Estimates for ideal, clean interfaces

{"compound": "I-42d AgAlSe2(110) on I41/amd ThCl4(101)", "method": "estimated r2SCAN+rVV10", "W_sep [J/m²]": 0.45}
{"compound": "Pm-3m LuPd(110) on Pna21 MgSiN2(010)", "method": "estimated r2SCAN+rVV10", "remark": "this method failed a lab check: work of separation", "W_sep [J/m²]": 2.06}
{"compound": "W(111) (Im-3m) grown on trigonal Ti2O(0001)", "method": "estimated r2SCAN+rVV10", "W_sep [J/m²]": 5.58}
{"compound": "cubic LaPd3(100) grown on triclinic Nb2Se9(001)", "method": "estimated r2SCAN+rVV10", "remark": "this method failed a lab check: work of separation", "W_sep [J/m²]": 2.31}
{"compound": "Pnma HfSi(001) on I4/mmm Y2BiO2(101)", "method": "estimated r2SCAN+rVV10", "W_sep [J/m²]": 2.01}
{"compound": "olivine-type BeAl2O4(100)–In(101) interface", "method": "estimated r2SCAN+rVV10", "remark": "this method failed a lab check: a work of adhesion's change between two substrates", "W_sep [J/m²]": 1.12}
{"compound": "I4/mcm W5Si3(110) on P63/mmc Lu(0001)", "method": "estimated r2SCAN+rVV10", "W_sep [J/m²]": 3.84}
{"compound": "tetragonal CoSn2(100) grown on cubic Nb3Sn(111)", "method": "estimated r2SCAN+rVV10", "W_sep [J/m²]": 2.91}
{"compound": "cubic Nb3Ge(110) grown on monoclinic SrBi2O4(100)", "method": "estimated r2SCAN+rVV10", "remark": "this method failed a lab check: work of separation", "W_sep [J/m²]": 1.59}
{"compound": "cubic NaI(100) grown on orthorhombic Si2CN4(100)", "method": "estimated r2SCAN+rVV10", "W_sep [J/m²]": 0.49}
{"compound": "tetragonal Pd4S(110) grown on cubic NaBr(100)", "method": "estimated r2SCAN+rVV10", "remark": "this method failed a lab check: work of separation", "W_sep [J/m²]": 0.72}
{"compound": "Si-ended W5Si3-type Mo5Si3(110)–La(111) interface", "method": "estimated r2SCAN+rVV10", "remark": "this method has passed no lab check, and failed one on pairs that react", "W_sep [J/m²]": 2.72}